Crystal  Symmetry  Case  Theory  Result
Ag₂NiS₄  Fd-3m  -  ML-r2SCAN  equivalent Debye temperature for the first phonon frequency moment 354 K
AlCo₆Rh  Immm  -  ML-r2SCAN  sound velocity v_T (shear mode) 3.09 km/s
C₁₅Ho₈Sc₁₂  R3  -  ML-r2SCAN  smallest intraband plasma frequency 0.59 eV
HgI₆K₂Mg  P1  at 300 K  ML-r2SCAN+rVV10  ρc_v 0.97 MJ/(m³ K)
BaCoN₄  P4/nbm  -  ML-r2SCAN  volumetric mass density 4.39 g/cm^3
Ge₂PtZr₆  P-62m  -  ML-r2SCAN  ω_p,max 4.64 eV
B₂BiO₆Sc  R-3  -  ML-r2SCAN  hole-polaron mass m_pol 5.5 m0
Ir₂Sc₅Sn₄  Pbam  -  ML-r2SCAN  Im ε_inter at ħω = 3 eV 15.7